Calculated results with some random noise added

| formula | case | functional | binding energy (positive if bound) for Cl(C) (q = +3) + F(i) (q = -1) ⇌ (Cl(C)–F(i)) (q = +2) [eV] |
|---|---|---|---|
| 4H-SiC | Cl(C)–F(i) complex | approximate hybrid DFT (HSE06) | 1.91 |